Surrogate-model predictions

According to ML-estimated r2SCAN+rVV10, the P6₃/mcm Zr₅Al₃C(101̄1)/Fm3̄m Ir(100) interface has a W_sep of 5.6 J/m². According to ML-estimated r2SCAN+rVV10, Pm-3m PdCu3(110) on R-3m Bi2Se3(0001) (remark: this method failed a lab check: work of separation) has a W_sep of 1.3 J/m².